Machine-learning estimates, not calculations

## rhombohedral LaAlO3 in R-3c, Zn on La's site next to interstitial Be
ML-estimated HSE06 hybrid DFT results
remark: shallow levels aren't counted
(3+/2+) charge transition level above the VBM: 0.05 eV

## 2H-MoS2 in P63/mmc, defect pair of a Mo-site vacancy and a Cr interstitial
surrogate HSE06 hybrid DFT results
remark: shallow levels aren't counted
(1-/2-) charge transition level above the VBM: 1.38 eV